Neural-network predictions for real and hypothetical materials.

With an ML model of a dielectric-dependent hybrid + SOC, we obtain for β-Al0.5Ga1.5O3/β-Al1.25In0.5Ga0.25O3 on β-Al0.25In0.25Ga1.5O3(010) (remark: this method failed a lab check) a valence band offset (β-Al0.5Ga1.5O3 relative to β-Al1.25In0.5Ga0.25O3) of 0.24 eV. Calculations on the KTaO3/CaTiO3 heterojunction, strained to BaTiO3 (001) with an ML model of a dielectric-dependent hybrid + SOC (remark: this method failed a lab check) yield a valence band offset (KTaO3 relative to CaTiO3) of -0.23 eV. With an ML model of a dielectric-dependent hybrid + SOC, we obtain for K0.5Ag0.5Ta0.75Nb0.25O3/LaSc0.75In0.25O3 on LaInO3(001) (remark: this method failed a lab check) a valence band offset (K0.5Ag0.5Ta0.75Nb0.25O3 relative to LaSc0.75In0.25O3) of 0.35 eV. With an ML model of a dielectric-dependent hybrid + SOC, we obtain for the BiAlxLu1−xO3 (x = 0.75)/CaZrO3 heterojunction, strained to Sr0.5Pb0.5SnO3 (001) (remark: this method failed a lab check) a valence band offset (BiAl0.75Lu0.25O3 relative to CaZrO3) of 0.89 eV. With an ML model of a dielectric-dependent hybrid + SOC, we obtain for the PbTiO3/KSbO3 heterojunction, strained to SrZr0.5Sn0.5O3 (001) (remark: this method failed a lab check) a valence band offset (PbTiO3 relative to KSbO3) of 1.20 eV. Calculations on the BaTiO3/CaZrxHf1−xO3 (x = 0.75) heterojunction, strained to PbHf0.5Ti0.5O3 (001) with an ML model of a dielectric-dependent hybrid + SOC (remark: this method failed a lab check) yield a valence band offset (BaTiO3 relative to CaZr0.75Hf0.25O3) of 0.79 eV. Calculations on β-Al0.25In0.25Ga1.5O3/β-Al1.25Ga0.75O3 on β-Al0.75Ga1.25O3(010) with an ML model of a dielectric-dependent hybrid + SOC (remark: this method failed a lab check) yield a valence band offset (β-Al0.25In0.25Ga1.5O3 relative to β-Al1.25Ga0.75O3) of 0.11 eV. Calculations on the β-(AlxIn1−x)2O3 (x = 0.75)/β-(AlxGa1−x)2O3 (x = 0.25) heterojunction, strained to β-Al0.75Ga1.25O3 (010) with an ML model of a dielectric-dependent hybrid + SOC (remark: this method failed a lab check) yield a valence band offset (β-Al1.5In0.5O3 relative to β-Al0.5Ga1.5O3) of -0.28 eV. Calculations on the NaTaxSb1−xO3 (x = 0.25)/PbZrxTi1−xO3 (x = 0.25) heterojunction, strained to BiScO3 (001) with an ML model of a dielectric-dependent hybrid + SOC (remark: this method failed a lab check) yield a valence band offset (NaTa0.25Sb0.75O3 relative to PbZr0.25Ti0.75O3) of -1.44 eV. With an ML model of a dielectric-dependent hybrid + SOC, we obtain for the CaHfO3/KxAg1−xTaO3 (x = 0.5) heterojunction, strained to BaTiO3 (001) (remark: this method failed a lab check) a valence band offset (CaHfO3 relative to K0.5Ag0.5TaO3) of -0.57 eV. Calculations on the Ca0.5Pb0.5Sn0.75Ti0.25O3/LaScxLu1−xO3 (x = 0.75) heterojunction, strained to PbSnO3 (001) with an ML model of a dielectric-dependent hybrid + SOC (remark: this method failed a lab check) yield a valence band offset (Ca0.5Pb0.5Sn0.75Ti0.25O3 relative to LaSc0.75Lu0.25O3) of 0.62 eV. Calculations on the BiAlxSc1−xO3 (x = 0.75)/LaxY1−xScO3 (x = 0.5) heterojunction, strained to SrTiO3 (001) with an ML model of a dielectric-dependent hybrid + SOC (remark: this method failed a lab check) yield a valence band offset (BiAl0.75Sc0.25O3 relative to La0.5Y0.5ScO3) of 0.75 eV.